Estimates, from a fitted model

compound | ML-estimated band gap [electron-volts]
sodium palladium selenide (Na2PdSe2) (Immm, no. 71) | 1.2
AgNa7(CoO3)2 | 1.6
Sc3Cr0.4Ga0.6O6 | 4.1
Cs4GeP3.68Sb0.32S12 | 2.7
Cd0.99Zn0.01Te | 1.5
In6SiTe10 (P3_221, no. 154) | 1.1
Li2KBiCl6 | 3.5
AgLuS2 | 2.6
thallium indium aluminum telluride (Tl2InAlTe4) | 1.0
Cu2.05Mn0.9506Zn0.0294Sn0.99Se4 (I-42m) | 1.2
cerium titanium oxide (Ce0.01Ti0.99O2) | 3.2
FeBr0.4Cl1.6 | 3.7
Nb3Br7.85Cl0.15 | 0.42
Ba3AgAsS6 | 2.2
Ca7H12Br2 | 4.0
Ce2SO6 | 3.4